{"formula": "amorphous Ta53Bi40Ti7 oxide", "xc": "ML-r²SCAN+rVV10", "remark": "a learned potential made the glass", "mean cation coordination number": 5.7}
{"formula": "non-crystalline silicon gallium tungsten zinc oxide (Si0.31Ga0.24W0.22Zn0.23O1.87)", "xc": "ML-r²SCAN+rVV10", "remark": "a learned potential made the glass", "mean cation coordination number": 4.3}
{"formula": "amorphous Si60Al30B10 oxynitride with 44% N", "xc": "ML-r²SCAN+rVV10", "remark": "a learned potential made the glass", "mean cation coordination number": 4.0}
{"formula": "non-crystalline hafnium aluminum zinc oxide (Hf0.56Al0.37Zn0.07O1.745)", "xc": "ML-r²SCAN+rVV10", "remark": "a learned potential made the glass", "mean cation coordination number": 5.6}
{"formula": "amorphous W76Lu24 oxide", "xc": "ML-r²SCAN+rVV10", "remark": "a learned potential made the glass", "mean cation coordination number": 5.3}
{"formula": "amorphous Si90B10 oxynitride with 43% N", "xc": "ML-r²SCAN+rVV10", "remark": "a learned potential made the glass", "mean cation coordination number": 3.9}
{"formula": "amorphous Si70Co14Ca12Zn4 oxide", "xc": "ML-r²SCAN+rVV10", "remark": "a learned potential made the glass", "mean cation coordination number": 4.3}
{"formula": "non-crystalline Si22.3B17.5O39.2N21.1", "xc": "ML-r²SCAN+rVV10", "remark": "a learned potential made the glass", "mean cation coordination number": 3.5}
{"formula": "amorphous Mg62Si38 oxynitride with 50% N", "xc": "ML-r²SCAN+rVV10", "remark": "a learned potential made the glass", "mean cation coordination number": 4.4}
{"formula": "amorphous Sn56Si20Zn12In12 oxide", "xc": "ML-r²SCAN+rVV10", "remark": "a learned potential made the glass", "mean cation coordination number": 5.3}
{"formula": "amorphous Si50Zn29B21 oxide", "xc": "ML-r²SCAN+rVV10", "remark": "a learned potential made the glass", "mean cation coordination number": 3.8}
{"formula": "non-crystalline Zn-Hf-O (cation ratio Zn:Hf = 87:13)", "xc": "ML-r²SCAN+rVV10", "remark": "a learned potential made the glass", "mean cation coordination number": 4.4}
{"formula": "non-crystalline titanium bismuth zinc oxide (Ti0.56Bi0.35Zn0.09O1.735)", "xc": "ML-r²SCAN+rVV10", "remark": "a learned potential made the glass", "mean cation coordination number": 5.6}
{"formula": "non-crystalline zinc germanium indium oxide (Zn0.4Ge0.39In0.21O1.495)", "xc": "ML-r²SCAN+rVV10", "remark": "a learned potential made the glass", "mean cation coordination number": 4.6}
{"formula": "non-crystalline La16.3Ti15.9Si6.6O45.4N15.9", "xc": "ML-r²SCAN+rVV10", "remark": "a learned potential made the glass", "mean cation coordination number": 5.8}
{"formula": "non-crystalline gallium tin zinc oxide (Ga0.44Sn0.33Zn0.23O1.55)", "xc": "ML-r²SCAN+rVV10", "remark": "a learned potential made the glass", "mean cation coordination number": 5.0}
{"formula": "non-crystalline hafnium silicon barium oxide (Hf0.48Si0.35Ba0.17O1.83)", "xc": "ML-r²SCAN+rVV10", "remark": "a learned potential made the glass", "mean cation coordination number": 5.7}
{"formula": "amorphous Ir87Ca13 oxynitride with 77% N", "xc": "ML-r²SCAN+rVV10", "remark": "a learned potential made the glass", "mean cation coordination number": 5.2}
{"formula": "amorphous Sc42Hf38Si20 oxynitride with 41% N", "xc": "ML-r²SCAN+rVV10", "remark": "a learned potential made the glass", "mean cation coordination number": 5.4}
{"formula": "non-crystalline titanium bismuth oxide (Ti0.57Bi0.43O1.785)", "xc": "ML-r²SCAN+rVV10", "remark": "a learned potential made the glass", "mean cation coordination number": 5.7}
{"formula": "non-crystalline IZO (In:Zn = 96:4)", "xc": "ML-r²SCAN+rVV10", "remark": "a learned potential made the glass", "mean cation coordination number": 5.6}
{"formula": "non-crystalline aluminum silicon strontium oxide (Al0.46Si0.37Sr0.17O1.6)", "xc": "ML-r²SCAN+rVV10", "remark": "a learned potential made the glass", "mean cation coordination number": 4.6}
{"formula": "non-crystalline Al-Li-O (cation ratio Al:Li = 87:13)", "xc": "ML-r²SCAN+rVV10", "remark": "a learned potential made the glass", "mean cation coordination number": 4.4}
{"formula": "non-crystalline silicon strontium oxide (Si0.59Sr0.41O1.59)", "xc": "ML-r²SCAN+rVV10", "remark": "a learned potential made the glass", "mean cation coordination number": 5.2}
{"formula": "amorphous W69In17Ag14 oxide", "xc": "ML-r²SCAN+rVV10", "remark": "a learned potential made the glass", "mean cation coordination number": 5.2}
{"formula": "non-crystalline titanium boron strontium oxide (Ti0.74B0.19Sr0.07O1.835)", "xc": "ML-r²SCAN+rVV10", "remark": "a learned potential made the glass", "mean cation coordination number": 5.4}
{"formula": "amorphous Zr69W23Ta8 oxide", "xc": "ML-r²SCAN+rVV10", "remark": "a learned potential made the glass", "mean cation coordination number": 6.1}
{"formula": "non-crystalline lutetium hafnium oxide (Lu0.56Hf0.44O1.72)", "xc": "ML-r²SCAN+rVV10", "remark": "a learned potential made the glass", "mean cation coordination number": 6.2}
{"formula": "non-crystalline tantalum tungsten oxide (Ta0.68W0.32O2.66)", "xc": "ML-r²SCAN+rVV10", "remark": "a learned potential made the glass", "mean cation coordination number": 5.4}
{"formula": "amorphous Si97Zr3 oxynitride with 22% N", "xc": "ML-r²SCAN+rVV10", "remark": "a learned potential made the glass", "mean cation coordination number": 4.0}
{"formula": "amorphous La42Hf35P20Ti3 oxide", "xc": "ML-r²SCAN+rVV10", "remark": "a learned potential made the glass", "mean cation coordination number": 6.2}
{"formula": "non-crystalline Al37.6Ge6.6O27.9N27.9", "xc": "ML-r²SCAN+rVV10", "remark": "a learned potential made the glass", "mean cation coordination number": 4.3}